# Neural-network predictions for real and hypothetical materials

Q: What does ML-r2SCAN with HSE06 band edges give for a N_S center in ordered Sc2Se0.5S2.5 [C2/m] (at the chemical potential limit most favorable to the defect) (remark: further charges may be stable)?
A: The formation energy ΔEf with the Fermi level at the center of the bandgap is 1.7 eV.

Task: estimate the ML-r2SCAN result for PdKF5 [C2/c].
Answer: hole effective mass 5 m_0

Q: What does ML-r2SCAN+rVV10 give for a Zn (10-10) contact to 1L phosphorene?
A: The unrelaxed interfacial cleavage energy is 0.5 J/m^2.

Q: What does ML-HSE06 give for double perovskite Ca2FeSbO6 (10-1) (from the bulk band edges)?
A: The VBM depth below vacuum is 7.1 eV.

Q: What does ML-r2SCAN+rVV10 give for cubic CsBr (110)/cubic BAs (111)A, coincidence cell 3 (remark: this method failed a lab check)?
A: The separation work is 0.3 J/m^2.

Q: What does ML-r2SCAN give for TlYP2O7 [P2_1/c]?
A: The hole effective mass is 7 m_0.

Task: estimate the ML-HSE06+SOC result for an AlxGa1−xN (x = 0.125)/CdxZn1−xO (x = 0.1875) heterostructure, pseudomorphic on GaN(0001) (remark: this method failed a lab check).
Answer: conduction band offset of the second layer with respect to the first layer -1.0 eV

Q: What does ML-r2SCAN+rVV10 give for a neutral V_S center in Y2ZrS5 [Pnma] (S-rich limit)?
A: The formation enthalpy is 3.6 eV.

Task: estimate the ML-r2SCAN result for amorphous SiO2 with a PtY overlayer (remark: a learned potential made the glass).
Answer: work of separation with slabs frozen at the interface geometry 1.8 J/m^2

Task: estimate the ML-r2SCAN+U and HSE06 result for CaFeSn(AsO4)3 [R-3].
Answer: static dielectric constant ε0 11

Task: estimate the ML-r2SCAN+rVV10 result for monolayer ZrS2 on RuO2(110).
Answer: unrelaxed interfacial cleavage energy 0.3 J/m^2

Task: estimate the ML-r2SCAN result for a dilute Po solute in alpha-Cr.
Answer: enthalpy of solution from the pure element 3.5 eV